Output of a DFT surrogate for possibly hypothetical materials:

Task: estimate the ML model of a dielectric-dependent hybrid+SOC result for the β-(Al$_x$Ga$_{1-x}$)$_2$O$_3$ (x = 0.125)/β-Al$_{0.75}$In$_{0.5}$Ga$_{0.75}$O$_3$ heterojunction, (001) orientation, at the in-plane lattice constant of β-AlGaO$_3$ (remark: this method failed a lab check).
Answer: hole barrier from the first layer into the second -0.2 eV

Q: What does ML-r2SCAN with HSE06 band edges give for N$_{S}$ in Al$_2$Na$_2$SeS$_3$ (space group C2) (in the growth regime where the defect forms most readily) (remark: further charges may be stable)?
A: The formation energy with Fermi level in mid gap is 1.7 eV.

Task: estimate the ML-r2SCAN+rVV10 with HSE06 band edges result for single-layer ZrS$_2$ supported on Hf(0001) (remark: this method failed a lab check).
Answer: electron barrier 0.6 eV

Q: What does ML-r2SCAN+rVV10 give for MoSi2-type OsAl$_2$(001) on monoclinic As$_2$Te$_3$(001) (remark: this method failed a lab check)?
A: The work of separation is 1.8 J/m².

Q: What does ML-DFT (r2SCAN) give for In$_8$La$_8$B$_4$Sb$_2$As (space group P$\bar{1}$)?
A: The shear modulus is 33 GPa.

Q: What does ML-DFT (r2SCAN) give for Cr$_3$Pt$_4$Mn (space group C2/m)?
A: The shear modulus is 99 GPa.

Q: What does ML-DFT (r2SCAN) give for MnMo$_3$ on a HfO$_2$ substrate (remark: a learned potential made the glass; this method failed a lab check)?
A: The effective work function is 3.9 eV.

Task: estimate the ML-DFT (r2SCAN) result for Zn$_{10}$AlSc$_{12}$Si (space group Pm$\bar{3}$m).
Answer: bulk modulus 83 GPa

Q: What does ML-r2SCAN+rVV10 with HSE06 band edges give for cubic GaAs(110)/cubic Si(110), lattice match 2?
A: The valence offset (film less substrate) is 0.0 eV.

Task: estimate the ML-r2SCAN+rVV10 result for Pd(111) on top of Mo-terminated MoC(0001) (remark: this method failed a lab check).
Answer: work of separation 5.1 J/m²

Task: estimate the ML-DFT (r2SCAN) result for neutral V$_{Ge}$ in Rh$_4$La$_3$Ge$_4$ (space group Immm) (Ge-rich growth conditions).
Answer: formation energy 2.5 eV

Q: What does ML-GW (G0W0 from r2SCAN) give for Al$_2$ZnGeAs$_4$ (space group Cmc2$_1$)?
A: The predicted band gap is 1.4 eV.